Machine-learning estimates, not calculations

Mg(10-10)/Mo<sub>5</sub>Si<sub>3</sub>(101) interface by ML-predicted r2SCAN+rVV10 => work of separation 2.5 J/m²
TaN-terminated ε-TaN-type TaN(0001)–W(110) interface by ML-predicted r2SCAN+rVV10 (remark: this method has passed no lab check, and failed one on pairs that react) => work of separation 4 J/m²
Cu<sub>2</sub>O(110)/HfS<sub>2</sub>(0001) interface by ML-predicted r2SCAN+rVV10 => work of separation 0.9 J/m²
Cu<sub>3</sub>Al(021)/Mo(110) interface by ML-predicted r2SCAN+rVV10 => work of separation 3.8 J/m²
P6/mmm YbSi2(10-11) on Pcca BiGaO3(001) by ML-predicted r2SCAN+rVV10 (remark: this method failed a lab check: work of separation) => work of separation 1.1 J/m²
NbAs(001)/Pt<sub>6</sub>Si<sub>5</sub>(001) interface by ML-predicted r2SCAN+rVV10 => work of separation 4.1 J/m²
Bi(0001) on Si-ended W5Si3(110) (W5Si3 structure) by ML-predicted r2SCAN+rVV10 (remark: this method has passed no lab check, and failed one on pairs that react) => work of separation 0.8 J/m²
TaTe<sub>2</sub>(20-1)/NbAu<sub>2</sub>(11-20) interface by ML-predicted r2SCAN+rVV10 => work of separation 1.4 J/m²
W-terminated W<sub>2</sub>B(001)–Os(0001) interface by ML-predicted r2SCAN+rVV10 (remark: this method has passed no lab check, and failed one on pairs that react) => work of separation 6.3 J/m²
PdCu<sub>3</sub>(111)/cubic La(100) interface by ML-predicted r2SCAN+rVV10 => work of separation 2.8 J/m²
Fm-3m ThGe(100) on P-6m2 MoP(0001) by ML-predicted r2SCAN+rVV10 => work of separation 3.6 J/m²
Fd-3m LaRh2(110) on Cmcm BaPd(010) by ML-predicted r2SCAN+rVV10 => work of separation 1.7 J/m²
Y<sub>2</sub>C(0001)/ZrIr<sub>3</sub>(111) interface by ML-predicted r2SCAN+rVV10 => work of separation 3.6 J/m²
monoclinic MoTe<sub>2</sub>(001)/YGe(111) interface by ML-predicted r2SCAN+rVV10 => work of separation 0.7 J/m²
t-HfO<sub>2</sub>(001)/CaIn<sub>2</sub>P<sub>2</sub>(0001) interface by ML-predicted r2SCAN+rVV10 => work of separation 1 J/m²
Nb<sub>2</sub>GaC(0001)/SrF<sub>2</sub>(110) interface by ML-predicted r2SCAN+rVV10 (remark: this method failed a lab check: work of separation) => work of separation 0.6 J/m²
P63/mmc Hf(10-10) on P42/mnm MnF2(110) by ML-predicted r2SCAN+rVV10 (remark: this method failed a lab check: work of separation) => work of separation 2.7 J/m²
F-43m GaAs(100) on Pca21 ZrO2(100) by ML-predicted r2SCAN+rVV10 => work of separation 0.6 J/m²
YB<sub>4</sub>(100)/NbSe<sub>2</sub>(0001) interface by ML-predicted r2SCAN+rVV10 => work of separation 1.4 J/m²
Ti<sub>3</sub>Al(10-10)/IrGe(001) interface by ML-predicted r2SCAN+rVV10 => work of separation 4 J/m²
ScPt<sub>3</sub>(111)/NiS(11-20) interface by ML-predicted r2SCAN+rVV10 => work of separation 2.3 J/m²
ErMg(110)/LiC(101) interface by ML-predicted r2SCAN+rVV10 (remark: this method failed a lab check: work of separation) => work of separation 1.1 J/m²
Y<sub>2</sub>C<sub>3</sub>(100)/ZrSi<sub>2</sub>(010) interface by ML-predicted r2SCAN+rVV10 => work of separation 2.6 J/m²
Cmce Ga(001) on Fm-3m Co(100) by ML-predicted r2SCAN+rVV10 => work of separation 3.4 J/m²